Estimates for ideal, clean interfaces

{"compound": "P6/mmm TaB2(10-11) on P4/mmm TiAl(001)", "method": "ML-r2SCAN+rVV10", "W_sep [J m⁻²]": 4.77}
{"compound": "rhombohedral LaCuO3(10-14)/bcc Ra(110)", "method": "ML-r2SCAN+rVV10", "W_sep [J m⁻²]": 3.28}
{"compound": "cubic ScAl3(111)/orthorhombic Ag3Sn(001)", "method": "ML-r2SCAN+rVV10", "W_sep [J m⁻²]": 1.87}
{"compound": "I-43d Y2C3(110) on Cmc21 BaZnF4(010)", "method": "ML-r2SCAN+rVV10", "remark": "this method failed a lab check: work of separation", "W_sep [J m⁻²]": 1.34}
{"compound": "tetragonal TiH2(112)/cubic CaO(100)", "method": "ML-r2SCAN+rVV10", "remark": "this method failed a lab check: work of separation", "W_sep [J m⁻²]": 0.91}
{"compound": "Re(0001) on Si3N4(10−10) (β-silicon nitride structure)", "method": "ML-r2SCAN+rVV10", "remark": "this method failed its lab check", "W_sep [J m⁻²]": 2.7}
{"compound": "orthorhombic Cr3C2(001)/TaN(10-10) (P-62m)", "method": "ML-r2SCAN+rVV10", "W_sep [J m⁻²]": 5.66}
{"compound": "body-centered tetragonal In(101)/rhombohedral GaF3(0001)", "method": "ML-r2SCAN+rVV10", "remark": "this method failed a lab check: work of separation", "W_sep [J m⁻²]": 1.11}
{"compound": "cubic ScPd3(100)/tetragonal BaCu2O2(101)", "method": "ML-r2SCAN+rVV10", "remark": "this method failed a lab check: work of separation", "W_sep [J m⁻²]": 1.5}
{"compound": "Im-3m Mo(100) on Pm-3m AuZn(100)", "method": "ML-r2SCAN+rVV10", "W_sep [J m⁻²]": 4.54}
{"compound": "AlB2-type YSi2(11-20)/hexagonal Zr5Ge3(0001)", "method": "ML-r2SCAN+rVV10", "W_sep [J m⁻²]": 2.73}
{"compound": "Zn(0001) on Ti-ended PbTiO3(100) (tetragonal perovskite structure)", "method": "ML-r2SCAN+rVV10", "remark": "this method failed a lab check: a work of adhesion's change between two substrates", "W_sep [J m⁻²]": 0.69}
{"compound": "hexagonal Re(0001)/cubic TaN(100)", "method": "ML-r2SCAN+rVV10", "W_sep [J m⁻²]": 3.97}
{"compound": "tetragonal BaO2(001)/triclinic HfZrO4(001) [baddeleyite (001)]", "method": "ML-r2SCAN+rVV10", "W_sep [J m⁻²]": 1.06}
{"compound": "I4/mcm W5Si3(101) on Pnnm FeP2(001)", "method": "ML-r2SCAN+rVV10", "remark": "this method failed a lab check: work of separation", "W_sep [J m⁻²]": 4.21}
{"compound": "orthorhombic SrSn(111)/hexagonal Nb2AlC(0001)", "method": "ML-r2SCAN+rVV10", "W_sep [J m⁻²]": 2.46}